A fitted model's guesses for materials that may not exist

| Formula | Symmetry | Case | Theory | Remark | Result |
|---|---|---|---|---|---|
| junction between gallium arsenide and In₀.₆₈₇₅Al₀.₁₈₇₅Ga₀.₁₂₅As grown on InAs(110) | - | - | ML-HSE06 + spin-orbit coupling | this method failed a lab check | hole barrier from the first layer into the second 0.3 eV |
| Ti₄Zn₇CdIr₁₆Se₄ | P4/mmm | - | ML-r²SCAN | - | estimated band gap 0.0 eV |
| a-(Ti₀.₄₇Hf₀.₄₁Si₀.₁₂)O₂ | - | - | ML-r²SCAN+rVV10 | a learned potential made the glass | Young's modulus 123 GPa |
| VO(NbO₄) | Pnma | (101) surface plane | an ML model of the study of adsorption in HSE06+D4 (starting from r²SCAN's structures) | - | adsorption energy of H2O by HSE06+D4 -1.0 eV |
| AlH₃₅C₂₃N₉O₅ | P4̄ | - | ML-r²SCAN+rVV10 | - | formation energy -0.3 eV per atom |
| Na₄(BH₄)₃Br | P4̄2m | - | ML-HSE | - | estimated band gap 7.2 eV |
| Sr₈YV₃O₁₆ | P4/m | - | ML-r²SCAN+U and HSE06 | - | static dielectric constant 39 |
| CrMoO₆ | Amm2 | molybdenum–chromium anti-site defect pair, charge: 0 | ML-r²SCAN | - | energy to exchange two nearby atoms 0.2 eV |
| MnRuSe₂ | P4̄m2 | (100) surface plane | ML-r²SCAN+rVV10 | - | work function 4.8 eV |
| fcc Pt | - | dilute solid solution of germanium | ML-r²SCAN | - | heat of solution from its element -0.7 eV |
| junction between LaₓY₁₋ₓGaO₃ (x = 0.5) and calcium stannate grown on SrTiO₃(001) | - | - | an ML model of a dielectric-dependent hybrid + spin-orbit coupling | this method failed a lab check | electron barrier from the first layer into the second -1.4 eV |
| TiAl2Cr9C9 | P4/nmm | - | ML-r²SCAN | - | mean linear thermal expansion at 300 K 7 ppm/K |
| junction between AlAs₁₋ₓPₓ (x = 0.5625) and In₀.₁₈₇₅Al₀.₅₆₂₅Ga₀.₂₅As grown on In₀.₅₆₂₅Al₀.₄₃₇₅P(001) | - | - | ML-HSE06 + spin-orbit coupling | this method failed a lab check | electron barrier from the first layer into the second 0.5 eV |
| KZr₂O₂N | P6₃/mmc | (0001) surface plane | ML-r²SCAN | - | adsorption energy of OOH by r2SCAN 2.3 eV |
| chlorine in aluminum at 550 K | - | - | ML-r²SCAN | - | free energy of segregation to grain boundaries -1.4 eV |
| ThHSeI | P-1 | - | ML-r²SCAN+rVV10 | - | formation energy -1.4 eV per atom |
| CsAl3Te5 | P21/c | - | ML-HSE | - | estimated band gap 2.7 eV |
| a-Si-Sc-O (cation ratio Si:Sc = 84:16) | - | - | ML-r²SCAN | a learned potential made the glass | formation energy -3.0 eV/atom |
| Fe₅Ag₇ | C2/m | (311) surface plane | ML-r²SCAN | - | work function 4.4 eV |
| In₆UO₁₂ | R3̄ | uranium-on-indium antisite defect (U_In), at the chemical potential limit most favorable to the defect | ML-r²SCAN with HSE06 band edges | further charges may be stable | formation energy with Fermi level in mid gap -1.5 eV |
| bilayer TaPtTe5 | - | - | ML-r²SCAN+rVV10 | this method failed a lab check | work of separation 0.35 J/m² |
| I41md TaAs(103) on Fm-3m CaO(100) | - | - | ML-r²SCAN+rVV10 with HSE06 band edges | this method failed a lab check | electron barrier 3.3 eV |
| La0.5Y0.5ScO3/NaTaO3 on LaGaO3(001) | - | - | an ML model of a dielectric-dependent hybrid + spin-orbit coupling | this method failed a lab check | electron barrier from the first layer into the second -2.3 eV |
| FeCrBiO6 | C222 | - | ML-r²SCAN+U | without LO-TO splitting | highest zone-center phonon 828 cm⁻¹ |
| barium in molybdenum at 600 K | - | - | ML-r²SCAN | - | free energy of segregation to grain boundaries -2.5 eV |
| LiBiS₂ | P3m1 | (112̄0) surface plane, from the bulk band edges | ML-HSE | - | ionization energy 5.7 eV |
| a-Ge₃Se₂ | - | - | ML-HSE | a learned potential made the glass | estimated gap without tail states 1.6 eV |
| ruthenium (0001)/wurtzite-type gallium nitride (112̄0) | - | - | ML-r²SCAN+rVV10 with HSE06 band edges | - | electron barrier 1.3 eV |
| ordered Rb₃Se₁.₅S₀.₅ | C2/m | (311̄) surface plane | ML-r²SCAN | - | surface energy 0.2 J/m² |
| Ni3B on Si(111) | - | - | ML-r²SCAN with HSE06 band edges | this method failed a lab check | electron barrier 0.6 eV |
| W2Be2GeC4 | P3m1 | - | ML-HSE | - | estimated band gap 0.0 eV |
| Mg₂TaNbN₄ | P2/m | neutral nitrogen vacancy defect (Vac_N), at the N-rich extreme | ML-r²SCAN | - | formation energy 3.1 eV |